Estimated by a model fitted to DFT

Cd (0001)/TaC (110) stack / ML-estimated r2SCAN+rVV10 (remark: this method has passed no lab check, and failed one on pairs that react) / W_sep: 2.28 J/m^2
LaAsTe (001)/Si3Ge (112) [diamond structure (110)] interface / ML-estimated r2SCAN+rVV10 / W_sep: 1.22 J/m^2
SrWO4 (001)/TiO2 (112) [I4_1/amd] interface / ML-estimated r2SCAN+rVV10 / W_sep: 1.33 J/m^2
KCl (110)/KH (110) interface / ML-estimated r2SCAN+rVV10 / W_sep: 0.29 J/m^2
Bi (01-12)/Hf5Si3 (10-10) interface / ML-estimated r2SCAN+rVV10 / W_sep: 2.41 J/m^2
Pm-3m HoRh(110) on P63/mmc MoS2(0001) / ML-estimated r2SCAN+rVV10 (remark: this method failed a lab check: work of separation) / W_sep: 1.43 J/m^2
Ti9Se2 (010)/BeS (110) interface / ML-estimated r2SCAN+rVV10 (remark: this method failed a lab check: work of separation) / W_sep: 0.98 J/m^2
hexagonal Co (10-10)/BaMoO4 (112) interface / ML-estimated r2SCAN+rVV10 (remark: this method failed a lab check: work of separation) / W_sep: 0.9 J/m^2
Mo3Si (100)/ScN (100) interface / ML-estimated r2SCAN+rVV10 (remark: this method failed a lab check: work of separation) / W_sep: 2.02 J/m^2
I4/mmm In(101) on Fm-3m GeTe(111) / ML-estimated r2SCAN+rVV10 (remark: this method failed a lab check: work of separation) / W_sep: 0.68 J/m^2
Au (111)/Gd2BiO2 (103) interface / ML-estimated r2SCAN+rVV10 / W_sep: 1.41 J/m^2
Au (111)/TaB (111) stack / ML-estimated r2SCAN+rVV10 (remark: this method has passed no lab check, and failed one on pairs that react) / W_sep: 2.87 J/m^2
V3S (100)/Al (110) interface / ML-estimated r2SCAN+rVV10 / W_sep: 3 J/m^2
LuMg (100)/HfSiO4 (101) interface / ML-estimated r2SCAN+rVV10 (remark: this method failed a lab check: work of separation) / W_sep: 2.28 J/m^2
TaP (001)/BAs (110) interface / ML-estimated r2SCAN+rVV10 (remark: this method failed a lab check: work of separation) / W_sep: 3.87 J/m^2
YGe (001)/TaO2 (110) interface / ML-estimated r2SCAN+rVV10 / W_sep: 1.65 J/m^2
V8N (110)/Ti3AlC (100) interface / ML-estimated r2SCAN+rVV10 / W_sep: 4.24 J/m^2
Pb (111)/GaO2H (100) interface / ML-estimated r2SCAN+rVV10 (remark: this method failed a lab check: work of separation) / W_sep: 0.4 J/m^2
Cs2HgO2 (001)/BaHI (001) interface / ML-estimated r2SCAN+rVV10 / W_sep: 0.16 J/m^2
Ti2N (111)/MgF2 (100) interface / ML-estimated r2SCAN+rVV10 (remark: this method failed a lab check: work of separation) / W_sep: 0.9 J/m^2
NbPd3 (112)/GaF3 (0001) interface / ML-estimated r2SCAN+rVV10 (remark: this method failed a lab check: work of separation) / W_sep: 1.97 J/m^2
Fm-3m CsF(100) on P-3m1 La2O2S(0001) / ML-estimated r2SCAN+rVV10 / W_sep: 0.37 J/m^2
V3Si (100)/Ta4N5 (100) interface / ML-estimated r2SCAN+rVV10 / W_sep: 3.48 J/m^2
Ga(010) on YSi(010) (CrB structure) / ML-estimated r2SCAN+rVV10 (remark: this method has passed no lab check, and failed one on pairs that react) / W_sep: 1.9 J/m^2